Estimates, from a fitted model

# ML-estimated electrical resistivity [μΩ cm]; ML-estimated volume per atom [Å^3]
Rh2Al8Te: 84, 17.3
VN0.94Al0.06: 118, 9.0
Sm3Ge13Rh4: 105, 18.3
Cr6Ni16Ge7: 192, 12.1
RbV4Sn12: 122, 23
Co0.9Ni0.1Si2: 18.5, 12.8
NaBi2: 33.7, 31
CaGe12Os4: 203, 17.2
YSbAu: 80, 24
tetragonal SmFe9Ge4 [I4/mcm, No. 140]: 151, 13.7
LuGePt2: 78, 17.5
ErB4Rh: 63, 10.1
Ga0.96Ge0.04: 21.7, 18.9
YbPt4P2: 101, 16.0
Al0.6Au3.4: 15.1, 16.5
ZrGe: 74, 18.6
Ca3Si13Rh4: 137, 16.6
Ca2Ni0.9Co0.1Sn2: 71, 25
Tl2Co: 57, 20
B3Au7: 32.0, 14.2